Task: estimate the ML-GW (G0W0 from r2SCAN) result for Na₃VO₄ (No. 74).
Answer: estimated E_g 6.74 eV